Task: estimate the ML-r2SCAN result for Ge(SO3)2(010) surface (P21/c) (from the bulk band edges).
Answer: E_vac − E_VBM 9.78 eV

Task: estimate the ML-HSE06 result for the (211) surface of CuMg2GaS4 (I-42m) (from the bulk band edges).
Answer: E_vac − E_VBM 6.24 eV